Machine-learning estimates for materials that may not exist

Bi (0001) in contact with MoO$_3$ (100)
functional: ML-r2SCAN+rVV10
remark: this method failed a lab check
work of separation: 0.4 J m-2

RuAl (110) in contact with BiOCl (001)
functional: ML-r2SCAN+rVV10
remark: this method failed a lab check
work of separation: 0.5 J m-2

Au (001) in contact with Ti$_5$Si$_3$ (10$\bar{1}$0)
functional: ML-r2SCAN+rVV10
remark: this method failed a lab check
work of separation: 3.3 J m-2

W (110) in contact with MoC (10$\bar{1}$1)
functional: ML-r2SCAN+rVV10
remark: this method failed a lab check
work of separation: 4.9 J m-2

Ca (111) in contact with LaScO$_3$ (100)
functional: ML-r2SCAN+rVV10
remark: this method failed a lab check
work of separation: 1.2 J m-2

Au (111) in contact with TiSi-terminated Ti$_5$Si$_3$ (0001)
functional: ML-r2SCAN+rVV10
remark: this method failed a lab check
work of separation: 2.9 J m-2

Cu (111) in contact with CaCO$_3$ (10$\bar{1}$4)
functional: ML-r2SCAN+rVV10
remark: this method failed a lab check
work of separation: 0.6 J m-2

Ba (110) in contact with CeO$_2$ (111)
functional: ML-r2SCAN+rVV10
remark: this method failed a lab check
work of separation: 1.6 J m-2

Bi (0001) in contact with Na$_2$O (110)
functional: ML-r2SCAN+rVV10
remark: this method failed a lab check
work of separation: 0.6 J m-2

Ag (001) in contact with Re-terminated ReB$_2$ (0001)
functional: ML-r2SCAN+rVV10
remark: this method failed a lab check
work of separation: 2.8 J m-2

Au (111) in contact with C-terminated Ti$_3$AlC (111)
functional: ML-r2SCAN+rVV10
remark: this method failed a lab check
work of separation: 3.1 J m-2

AgMg (110) in contact with CaCO$_3$ (10$\bar{1}$4)
functional: ML-r2SCAN+rVV10
remark: this method failed a lab check
work of separation: 0.6 J m-2

Ba (110) in contact with WSi$_2$ (110)
functional: ML-r2SCAN+rVV10
remark: this method failed a lab check
work of separation: 1.8 J m-2

Ru (0001) in contact with TiB (210)
functional: ML-r2SCAN+rVV10
remark: this method failed a lab check
work of separation: 5.0 J m-2

CuZn (110) in contact with LaPO$_4$ (010)
functional: ML-r2SCAN+rVV10
remark: this method failed a lab check
work of separation: 0.5 J m-2

Ir(111) on ZrO2-ended BaZrO3(001) (cubic perovskite structure)
functional: ML-r2SCAN+rVV10
remark: this method failed a lab check
work of separation: 1.4 J m-2

Co (0001) in contact with TeO$_2$ (100)
functional: ML-r2SCAN+rVV10
remark: this method failed a lab check
work of separation: 1.1 J m-2

Rh(111) on KCl(001) (rock salt structure)
functional: ML-r2SCAN+rVV10
remark: this method failed a lab check
work of separation: 0.5 J m-2

Ir(111) on BaWO4(101) (scheelite structure)
functional: ML-r2SCAN+rVV10
remark: this method failed a lab check
work of separation: 0.6 J m-2

Sr (001) in contact with corundum-type Ga$_2$O$_3$ (11$\bar{2}$0)
functional: ML-r2SCAN+rVV10
remark: this method failed a lab check
work of separation: 2.0 J m-2

Ni (001) in contact with Hf-terminated HfB$_2$ (0001)
functional: ML-r2SCAN+rVV10
remark: this method failed a lab check
work of separation: 5.5 J m-2

Ir (001) in contact with TaC (110)
functional: ML-r2SCAN+rVV10
remark: this method failed a lab check
work of separation: 5.5 J m-2

Re (0001) in contact with RuO$_2$ (101)
functional: ML-r2SCAN+rVV10
remark: this method failed a lab check
work of separation: 3.4 J m-2

Cd (0001) in contact with HfSiO$_4$ (100)
functional: ML-r2SCAN+rVV10
remark: this method failed a lab check
work of separation: 0.5 J m-2

Cu (001) in contact with LaInO$_3$ (100)
functional: ML-r2SCAN+rVV10
remark: this method failed a lab check
work of separation: 1.5 J m-2

Sn (100) in contact with ZrO2-terminated BaZrO$_3$ (001)
functional: ML-r2SCAN+rVV10
remark: this method failed a lab check
work of separation: 0.7 J m-2

Pt (001) in contact with Si-terminated RuSi (111)
functional: ML-r2SCAN+rVV10
remark: this method failed a lab check
work of separation: 4.2 J m-2

Sb (0001) in contact with Ti-terminated CaTiO$_3$ (010)
functional: ML-r2SCAN+rVV10
remark: this method failed a lab check
work of separation: 0.4 J m-2

CuZn (110) in contact with IrSi (010)
functional: ML-r2SCAN+rVV10
remark: this method failed a lab check
work of separation: 3.2 J m-2

Rh(111) on Ta2O5(100) (B-type pentoxide structure)
functional: ML-r2SCAN+rVV10
remark: this method failed a lab check
work of separation: 1.3 J m-2

CoAl (110) in contact with Si$_2$N$_2$O (010)
functional: ML-r2SCAN+rVV10
remark: this method failed a lab check
work of separation: 2.2 J m-2

Ni (001) in contact with NiGe (111)
functional: ML-r2SCAN+rVV10
remark: this method failed a lab check
work of separation: 3.6 J m-2